Estimates for ideal, clean interfaces

surrogate r2SCAN+rVV10 gives P63mc BeO(0001)B on P21 Te2O5(001) a work of separation of 1.34 J/m².